Properties predicted by machine learning for known or invented materials (not simulated directly):

formula & functional & free energy of segregation to grain boundaries [eV] \\
\hline
Ni with Se in solid solution (650 K) & ML-DFT-r2SCAN & -0.90 \\
Pt with Zr in solid solution (400 K) & ML-DFT-r2SCAN & -0.26 \\
Ta with Ru in solid solution (600 K) & ML-DFT-r2SCAN & -0.44 \\
Cu with Mg in solid solution (600 K) & ML-DFT-r2SCAN & -0.46 \\
Ni with Nb in solid solution (400 K) & ML-DFT-r2SCAN & -0.62 \\
Ni with P in solid solution (500 K) & ML-DFT-r2SCAN & -1.06 \\
Al with C in solid solution (700 K) & ML-DFT-r2SCAN & -0.46 \\
P in Al at 450 K & ML-DFT-r2SCAN & -0.61 \\
Zn in hcp Co at 700 K & ML-DFT-r2SCAN & -0.13 \\
Cu with Tc in solid solution (850 K) & ML-DFT-r2SCAN & -0.29 \\
Mo with F in solid solution (400 K) & ML-DFT-r2SCAN & -2.68 \\
Mo with Hg in solid solution (550 K) & ML-DFT-r2SCAN & -1.29 \\
Ag with Br in solid solution (800 K) & ML-DFT-r2SCAN & -0.50 \\
Al with Sn in solid solution (900 K) & ML-DFT-r2SCAN & -0.64 \\
Re in Al at 900 K & ML-DFT-r2SCAN & -0.29 \\
Cu with Sb in solid solution (400 K) & ML-DFT-r2SCAN & -0.75 \\
P impurity in HCP Co at T = 700 K & ML-DFT-r2SCAN & -0.78 \\
Cu with Tc in solid solution (550 K) & ML-DFT-r2SCAN & -0.30 \\
Sb in Cu at 450 K & ML-DFT-r2SCAN & -0.75 \\
Pt with Cd in solid solution (650 K) & ML-DFT-r2SCAN & -0.20 \\
V in Ni at 500 K & ML-DFT-r2SCAN & -0.19 \\
Ni with Ti in solid solution (800 K) & ML-DFT-r2SCAN & -0.38 \\
Al with In in solid solution (750 K) & ML-DFT-r2SCAN & -0.50 \\
Al with Sn in solid solution (700 K) & ML-DFT-r2SCAN & -0.66 \\